Rough figures, taken from calculations and perturbed at random

Within approximate HSE06, a pair made of Cu at an interstitial site and a Sr atom occupying a Hf lattice site in m-hafnia is found to have an Eb (Sr_Hf²⁻ + Cuᵢ⁺ -> (Sr_Hf–Cuᵢ)⁻, energy cost of separating the pair) of 0.4 eV.
Within approximate HSE06, a pair made of the O vacancy and the O vacancy in monoclinic zirconium dioxide in P2₁/c is found to have a (-/0) level relative to the valence band maximum of 4.97 eV.
Within approximate HSE06, a pair made of a Zr atom occupying an Al lattice site and a C atom occupying an O lattice site in alpha-aluminum oxide in R3̄c (remark: C_O–Zr_Al(+4) may not be converged; the host may rearrange around C_O–Zr_Al(+4)) is found to have an Eb (C_O³⁺ + Zr_Al⁺ -> (C_O–Zr_Al)⁴⁺, energy cost of separating the pair) of -1.4 eV.
Within approximate r2SCAN, W migration by the interstitial mechanism in GaN in P63mc (wurtzite, charge +3, unpaired electrons: 1) is found to have an Em in the (0 0 1) plane of 1.13 eV.